Q: What does ML-r2SCAN give for LiLa2Fe12Ni24 in P4mm?
A: The mean imaginary dielectric constant ε₂ due to interband transitions at wavelengths of 800 to 2500 nm is 44.7.

Q: What does ML-r2SCAN+rVV10 give for C18H20Sr4CaO6 in P-1?
A: The hole DOS mass m_dh is 8.6 m₀.